Surrogate-model predictions for possibly hypothetical materials

ML-DFT (r2SCAN) run on RhSb (P63/mmc), (10-10) surface finished: work function Φ = 4.8 eV
ML-DFT (r2SCAN) run on Sc2Ta3Ge4 (P21/c), (102) surface finished: work function Φ = 4.0 eV
an ML model of a dielectric-dependent hybrid + spin-orbit coupling run on KTaO3/Sr0.5Pb0.5SnO3 heterojunction, pseudomorphic on PrScO3(001) (remark: this method failed a lab check) finished: band offset VBM(KTaO3) − VBM(Sr0.5Pb0.5SnO3) = -0.5 eV
ML-r2SCAN+rVV10 run on Cu3Au(111) on Li3PO4(110) (lithiophosphate structure) (remark: this method failed a lab check) finished: W_sep = 0.5 J/m²
ML-r2SCAN+rVV10 run on C4H12F14O2 (C2) finished: average electron effective mass = 7 m₀
ML-r2SCAN+rVV10 with HSE06 band edges run on Al(001) on LaScO3(010) (orthorhombic perovskite structure) finished: n-type SBH = 2.2 eV
ML-r2SCAN, quasi-harmonic to first order run on Hf2ZrN (R-3m) finished: direction-averaged linear expansion coefficient α_L(300 K) computed with the r2SCAN functional = 6 ppm/°C
ML-HSE06 with spin-orbit coupling where it matters, averaged at 300 K, over all directions run on ZnInAl4As5Te (Pmn21) finished: HSE06 mean hole effective mass m_h* = 0.5 m₀
ML-DFT (r2SCAN) run on Ca3Mg23O3 (Fm-3m) finished: predicted electronic band gap = 0.0 eV
ML-r2SCAN+rVV10 with HSE06 band edges run on Ir(001) on LiCl(001) (rock salt structure) finished: n-type SBH = 4.2 eV
ML-DFT (r2SCAN) run on Cu3Al (Pmmn), neutral Cu vacancy, Cu-rich finished: defect formation enthalpy ΔH_f = 1.0 eV
ML-HSE06, on the structure from r2SCAN+rVV10 run on barium zinc tungstate (R-3m) finished: ion-clamped dielectric constant from the HSE06 hybrid functional = 4.3